Estimated by a model fitted to DFT

crystal  space group  system  theory  result
monoclinic HfO2  -  complex of Ti at a Hf site and a Cu atom at an interstitial site  ML-predicted HSE06  pair binding energy (Ti_Hf(-2) + Cu_i(-1) → Ti_Hf–Cu_i(-3)) -0.08 eV
wurtzite GaN  P63mc  As on N's site next to Te on N's site  ML-predicted HSE06  binding energy with pair and constituents neutral 0.07 eV
α-Al2O3  -  1NN complex of a single Mn interstitial with an interstitial H atom  ML-HSE06  fixed-charge binding energy (q = +3) -0.52 eV